MgGa₂O₄(001)/Bi(0001) interface by ML-r2SCAN+rVV10 (remark: this method failed a lab check) → separation work 0.37 J/m^2
PbF₂(111)/Al(111) interface by ML-r2SCAN+rVV10 (remark: this method failed a lab check) → separation work 0.68 J/m^2